Rough figures, taken from calculations and perturbed at random.

For the peak energy of the highest guest-atom jump for Ga migration by the vacancy mechanism in La2O3 (P-3m1, hexagonal, on La's site, paired with a vacancy of La, charge -3), the approximate hybrid DFT (HSE06) value is about 1.3 eV.
Question: For v_Ta-mediated Ni_Ta diffusion in WC-type NTa (P-6m2, no. 187), what is the peak energy of the highest guest-atom jump in approximate DFT (r2SCAN)? Answer: 1.6 eV.
Using approximate DFT (r2SCAN), we find that the peak energy of the highest guest-atom jump for Nb migration by the vacancy mechanism in Ru (P63/mmc, hcp, on Ru's site, paired with a vacancy of Ru) is about 1.05 eV.
[approximate DFT (r2SCAN)] The peak energy of the highest guest-atom jump for v_Co-mediated Pd_Co diffusion in hcp Co (P6_3/mmc, no. 194) is 0.79 eV.
Going by approximate hybrid DFT (HSE06), the peak energy of the highest guest-atom jump for v_In-mediated Ga_In diffusion in bixbyite In2O3 (Ia-3, no. 206, charge state -3) should be 1.54 eV.
Note that the approximate hybrid DFT (HSE06) peak energy of the highest guest-atom jump for v_Ga-mediated Mg_Ga diffusion in β-Ga2O3 (C2/m, no. 12, charge state -4) (remark: The guest and the vacancy have formal charges of one sign, so they may repel, and be kept together only by the definition) is about 2.02 eV.
The peak energy of the highest guest-atom jump for F migration by the vacancy mechanism in Ga2O3 (C2/m, β-phase, on O's site, paired with a vacancy of O, charge +1), according to approximate DFT (r2SCAN), is about 3.20 eV.
The approximate DFT (r2SCAN) functional places the peak energy of the highest guest-atom jump for v_Al-mediated In_Al diffusion in AlAs (charge state -3) at about 1.9 eV.
Approximate DFT (r2SCAN) | Sn migration by the vacancy mechanism in HfO2 (Pca21, polar orthorhombic, on Hf's site, paired with a vacancy of Hf, charge -4) (remark: The r2SCAN search in the smaller supercell gave a path whose top lies 0.5 eV above this path's highest saddle in that same cell; The r2SCAN search in 96 sites also met a path whose top is at only about 2.2 eV) | peak energy of the highest guest-atom jump | about 2.65 eV
Our approximate DFT (r2SCAN) estimate of the peak energy of the highest guest-atom jump for v_Zn-mediated Ti_Zn diffusion in SeZn (charge state 0) is 1.0 eV.
Result for v_Cd-mediated Si_Cd diffusion in CdTe (charge state 0), approximate hybrid DFT (HSE06) level, peak energy of the highest guest-atom jump: 1.93 eV.
Modelling Si migration by the vacancy mechanism in GeO2 (P42/mnm, rutile, on Ge's site, paired with a vacancy of Ge, charge -4) with approximate DFT (r2SCAN), one finds that the peak energy of the highest guest-atom jump is 1.6 eV.
According to approximate hybrid DFT (HSE06), the peak energy of the highest guest-atom jump for v_Ge-mediated Ti_Ge diffusion in rutile GeO2 (P4_2/mnm, no. 136, charge state -4) equals about 3.44 eV.
The approximate DFT (r2SCAN) prediction for the peak energy of the highest guest-atom jump of Ga migration by the vacancy mechanism in GeO2 (P42/mnm, rutile, on Ge's site, paired with a vacancy of Ge, charge -5) (remark: The guest and the vacancy have formal charges of one sign, so they may repel, and be kept together only by the definition) is 1.65 eV.
Question: For v_Ga-mediated Sc_Ga diffusion in GaP (charge state -3), what is the peak energy of the highest guest-atom jump in approximate hybrid DFT (HSE06)? Answer: 0.35 eV.
